Estimates for ideal, clean interfaces

bcc K(110)/orthorhombic Gd3NbO7(100) interface | surrogate r2SCAN+rVV10 (remark: this method failed a lab check: work of separation) | work of separation W_sep: 1.47 J/m²
Cmcm NiB(110) on I4/mmm La2O2Te(102) | surrogate r2SCAN+rVV10 (remark: this method failed a lab check: work of separation) | work of separation W_sep: 1.38 J/m²
Ce(111)/ZrSiO4(101) (zircon structure) interface | surrogate r2SCAN+rVV10 (remark: this method failed a lab check: a work of adhesion's change between two substrates) | work of separation W_sep: 2.06 J/m²
fcc Ac(100)/β-YSF(10-10) interface | surrogate r2SCAN+rVV10 (remark: this method failed a lab check: work of separation) | work of separation W_sep: 1.07 J/m²